KPtAsS2 in P21, monoclinic by ML-r2SCAN+SOC => spin-splitting energy ΔE (CB) 23.2 meV
SrY6MgInSi6Pd4 in Imm2, orthorhombic by ML-r²SCAN => CIE L* 75.1
BaNi2Ga9 in P6/mmm by ML-r²SCAN => speed of sound (transverse waves) 1.96 km/s
V2SeTe2 in R-3m, rhombohedral by ML-r2SCAN+rVV10 => αs (opaque sample) 59.1 %
Ba4LaIr3O12 in C2/m, monoclinic by ML-r²SCAN => formation energy E_f calculated with spin–orbit coupling (SOC) -2.21 eV atom⁻¹
ZrNiGe in I4/mmm, tetragonal by ML-r²SCAN => modulus of the electron spin polarization P(EF) 3.1 %
Zn0.375Cd0.625S0.0625Se0.9375/GaAs0.25Sb0.75 heterostructure, pseudomorphic on ZnTe(110) by ML-HSE06+SOC => predicted bandgap of GaAs0.25Sb0.75 0.374 eV
CoRuZnGa in I-4m2, tetragonal by ML-r²SCAN => VLT (10 nm film) 26.0 %
Rb5AgO2Se in P4/mmm, tetragonal by ML-r2SCAN+rVV10 => electron effective mass along [001] 1.39 m₀
amorphous Ge37Te39Se24 by ML-r2SCAN+rVV10 (remark: a learned potential made the glass) => average CN 2.7
Tm6UO12 in R-3, (21-31) surface by ML-r²SCAN => height of occupied surface states above the valence-band maximum (VBM) 0.63 eV
BaHgAsIF8 in P-1 by ML-r²SCAN => predicted dE_g^dir/d ln V 0.04 eV
bismuth orthophosphate in I41/amd, tetragonal by ML-r²SCAN => F_vib(1000 K) -200 meV per atom
C10H4S4 in C2221, at 300 K by ML-r2SCAN+rVV10 => heat-capacity-weighted phonon–phonon linewidth in per cent of frequency 3.13
ScFe3Rh4 in P4/mmm, tetragonal by ML-r²SCAN => Re εr at 633 nm wavelength 7.8
Si2Ni2Ag2Pt3Rh2 in F-43m, cubic by ML-r²SCAN => VLT (10 nm film) 25.4 %
Na7SrPaTiO9 in P1 by ML-r²SCAN => electron effective mass along [001] 8.2 m₀
In7GaP8 in F-43m by ML-r2SCAN and r2SCAN+rVV10 => ionic contribution to the dielectric constant 2.78
Fe4IrAl5 in Pmmm, orthorhombic by ML-r²SCAN => elastic constant C13 95 GPa
Cu3Au(111)/Ti-terminated Ti2GaC(0001) interface by ML-r2SCAN+rVV10 (remark: this method failed a lab check) => angle of contact 0 degrees
SrNb2S4 in P41212 by ML-DD-r2SCANH with spin-orbit coupling => difference between the lowest direct and fundamental band gaps (E_dir − Eg) in DD-r2SCANH 0.115 eV
ScMn2 in Fd-3m by ML-r²SCAN => imaginary part of the dielectric constant due to interband transitions at 5 eV 7.95
LaAl2Fe2CoRh3 in Ima2 by ML-r²SCAN => Poisson's ratio (μ) 0.329
Na3Pd4Ga2 in C2/m by ML-r²SCAN => αs (opaque sample) 35.2 %
ScPdAu4Ga2 in P4/mmm by ML-r²SCAN => imaginary part of the dielectric constant due to interband transitions at 3 eV 12.4
CdZnTeSe in I212121 by ML-r2SCAN+rVV10 and r2SCAN => highest polar LO phonon frequency 218 cm^-1
Sn3AgPt8 in P3m1, trigonal by ML-r²SCAN => ρ·λ 17.5 ×10⁻¹⁶ Ω m²
Zn2Ti5N8 in Cc, monoclinic by ML-r²SCAN => maximum longitudinal piezoelectric strain coefficient 6.3 pC/N
LaZnIn2 in Cmcm by ML-r²SCAN => imaginary part of the dielectric constant due to interband transitions at 1 eV 39.8
Ni2Pt4ZnAl3 in P-4m2, tetragonal by ML-r²SCAN => DOS(EF) 0.382 per eV per atom
Li5Bi3H6Ir2O17 in P-4, tetragonal by ML-r²SCAN => B 53 GPa
ScPd in Fm-3m, cubic by ML-r²SCAN => electronic DOS at the Fermi energy 0.640 per eV per atom